# Output of a DFT surrogate

ML-r²SCAN gives DyAgSn intermetallic (P6$_3$mc, hexagonal) an electron-phonon resistivity at 300 K of 29.1 uOhm cm.
ML-PBEsol+SOC gives Fe$_4$Ge$_4$As$_3$SO$_4$ (P3m1, trigonal) an electron-phonon resistivity at 300 K of 72 uOhm cm.